The following values are all machine-learning estimates of the named functional's results, rather than calculations or measurements. Some random noise has been added.

Next is a monovacancy with one Mg and two As substituted in its first shell in diamond cubic Si (Fd-3m) (remark: all defects neutral), where estimated HSE06 puts the cumulative binding energy at 6.2 eV.
For a system consisting of the (W_Si + Naᵢ) complex in diamond cubic Si, the estimated HSE06 complex binding energy (positive means attraction) for neutral pair from neutral constituents is 1.3 eV.
At the estimated HSE06 level, the association energy (energy cost of separating the pair) for neutral defects for Al on Si's site next to Zr on Ge's site in zinc-blende SiGe (F-43m, an ordered alloy) is -0.04 eV.
Checked the estimated HSE06 binding energy (positive if they attract) (between neutral defects) for interstitial Ti next to interstitial Zr in diamond-cubic Ge (Fd-3m) and got about 1.33 eV.
The estimated HSE06 number for the binding energy of the complex for neutral pair from neutral constituents (energy released on pairing) of Cu on Ge's site next to Nb on Ge's site in zinc-blende SiGe (F-43m, an ordered alloy) is about 1.44 eV.
Entry for the Sc–Zn complex (Sc_i–Zn_i) in zinc-blende Si0.5Ge0.5 (F-43m, cubic, ordered alloy phase): estimated HSE06 binding energy (positive if they attract) (between neutral defects) = 1.17 eV.
Checked the estimated HSE06 binding energy (positive if they attract) (between neutral defects) for In on Si's site next to interstitial Pd in zinc-blende SiGe (F-43m, an ordered alloy) and got 0.9 eV.
Property: total binding energy (neutral cluster relative to all its separate neutral parts, positive if bound); system: the vacancy-centred Mg2P2V cluster in elemental silicon-I; estimated HSE06 value: about 7.1 eV.
When the complex formed by Ag at a substitutional site and N at an interstitial site in Si-I is treated with estimated HSE06, the pairing energy (neutral defects, energy released on pairing) is 0.9 eV.
Estimated HSE06 cluster binding energy (isolated neutral vacancy and dopants minus the neutral cluster) for a dopant-vacancy complex of composition C2Sb2V in diamond cubic Si (Fd-3m): 4.2 eV.
The association energy (neutral defects, energy cost of separating the pair) for Hf on Ge's site next to In on Ge's site in zinc-blende SiGe (F-43m, an ordered alloy), according to estimated HSE06, is 0.4 eV.
In this work, the attachment energy (one extra neutral interstitial joining a neutral cluster, positive if bound) for the defect in Si-I made by adding a single Mo interstitial to the vacancy-dopant cluster Al2V at the estimated HSE06 level is 2.83 eV.
For a substitutional magnesium atom complexed with a vanadium interstitial in diamond-cubic germanium (Fd-3m), the binding energy for neutral defects (positive means attraction) expected from estimated HSE06 is 1.9 eV.
The estimated HSE06 functional places the incremental binding energy (separate cluster and interstitial minus the combined complex, all neutral) for the defect in germanium made by adding the Au interstitial to the SeV cluster at 4.21 eV.
[estimated HSE06] The binding energy Eb (neutral pair from neutral constituents, isolated defects minus complex) for the Nb-Mn pair (Nb_Ge–Mnᵢ) in zinc-blende Si₀.₅Ge₀.₅ (ordered alloy) is about 1.2 eV.
At the estimated HSE06 level, the trap binding energy (last interstitial only, all species neutral, positive if trapped) for Si-I containing a single S interstitial attached to a vacant site bordered by four Be in substitutional positions is 6.1 eV.
The estimated HSE06 binding energy (positive if they attract) (between neutral defects) for Al on Si's site next to interstitial Ru in diamond cubic Si (Fd-3m) is 1.6 eV.
